Surrogate-model predictions

{"compound": "fcc Cu(111) covered by orthorhombic PtSi(101)", "method": "estimated r2SCAN+rVV10", "ideal work of separation [J/m^2]": 3.01}
{"compound": "rhombohedral PdCoO2(01-12) covered by rock-salt ThP(100)", "method": "estimated r2SCAN+rVV10", "ideal work of separation [J/m^2]": 2.43}
{"compound": "orthorhombic Sc2S3(001) covered by cubic YB6(110)", "method": "estimated r2SCAN+rVV10", "remark": "this method failed a lab check: work of separation", "ideal work of separation [J/m^2]": 1.25}
{"compound": "cubic Rb2O(111) covered by cubic AlAs(110)", "method": "estimated r2SCAN+rVV10", "ideal work of separation [J/m^2]": 0.38}
{"compound": "Pnma Co2Si(100) on Fm-3m LiCl(100)", "method": "estimated r2SCAN+rVV10", "remark": "this method failed a lab check: work of separation", "ideal work of separation [J/m^2]": 0.98}
{"compound": "CsCl-type PrHg(110) covered by cubic LaCd(111)", "method": "estimated r2SCAN+rVV10", "ideal work of separation [J/m^2]": 1.67}
{"compound": "trigonal Ac2O3(01-11) covered by C15 HfMo2(100)", "method": "estimated r2SCAN+rVV10", "remark": "this method failed a lab check: work of separation", "ideal work of separation [J/m^2]": 1.81}
{"compound": "Fm-3m ScN(100) on I4/mmm Ca4Bi2O(001)", "method": "estimated r2SCAN+rVV10", "ideal work of separation [J/m^2]": 0.69}
{"compound": "orthorhombic Nb2C(100) covered by monoclinic Ni3Sn4(001)", "method": "estimated r2SCAN+rVV10", "ideal work of separation [J/m^2]": 2.82}
{"compound": "cubic Ir(111) covered by L12 NbRh3(110)", "method": "estimated r2SCAN+rVV10", "ideal work of separation [J/m^2]": 4.88}
{"compound": "tetragonal FeF2(001) covered by C15 ScNi2(100)", "method": "estimated r2SCAN+rVV10", "remark": "this method failed a lab check: work of separation", "ideal work of separation [J/m^2]": 3.27}
{"compound": "P6322 Ni3N(10-11) on I41/amd Sn(110)", "method": "estimated r2SCAN+rVV10", "ideal work of separation [J/m^2]": 3.39}
{"compound": "columbite CaNb2O6(100) covered by kagome CoSn(10-10)", "method": "estimated r2SCAN+rVV10", "remark": "this method failed a lab check: work of separation", "ideal work of separation [J/m^2]": 0.66}
{"compound": "cubic HfW2(110) covered by tetragonal CoSn2(110)", "method": "estimated r2SCAN+rVV10", "ideal work of separation [J/m^2]": 4.14}
{"compound": "antifluorite Mg2Si(110) covered by cubic PbTe(110)", "method": "estimated r2SCAN+rVV10", "ideal work of separation [J/m^2]": 1.14}
{"compound": "tetragonal ZnSnP2(100) covered by cubic Fe3O4(100)", "method": "estimated r2SCAN+rVV10", "remark": "this method failed a lab check: work of separation", "ideal work of separation [J/m^2]": 0.83}
{"compound": "tetragonal Na2HgO2(110) covered by B20 PdGa(110)", "method": "estimated r2SCAN+rVV10", "remark": "this method failed a lab check: work of separation", "ideal work of separation [J/m^2]": 1.08}
{"compound": "orthorhombic BaSiO3(001) covered by TiSi2-type RuAl2(001)", "method": "estimated r2SCAN+rVV10", "ideal work of separation [J/m^2]": 0.97}
{"compound": "Im-3m Ta(110) on Fm-3m Rb2S(111)", "method": "estimated r2SCAN+rVV10", "remark": "this method failed a lab check: work of separation", "ideal work of separation [J/m^2]": 0.3}
{"compound": "P6/mmm YSi2(11-20) on Cccm SrGa2Te4(010)", "method": "estimated r2SCAN+rVV10", "remark": "this method failed a lab check: work of separation", "ideal work of separation [J/m^2]": 0.53}
{"compound": "β-W(111) covered by tetragonal YB4(100)", "method": "estimated r2SCAN+rVV10", "ideal work of separation [J/m^2]": 3.9}
{"compound": "Pm-3m BaNbO3(110) on Ccce AuSn4(110)", "method": "estimated r2SCAN+rVV10", "ideal work of separation [J/m^2]": 0.8}
{"compound": "Pb(001)/Sr-terminated SrMoO3(001) interface", "method": "estimated r2SCAN+rVV10", "remark": "this method has passed no lab check, and failed one on pairs that react", "ideal work of separation [J/m^2]": 0.7}
{"compound": "cubic FeRh(110) covered by cubic CoSi(100)", "method": "estimated r2SCAN+rVV10", "ideal work of separation [J/m^2]": 3.79}